Estimated by a model fitted to DFT

Calculations on the YRh2(111) (Fd-3m)/PtGe2(101) (Pnnm) interface with surrogate r2SCAN+rVV10 yield a W_sep of 3.28 J/m2.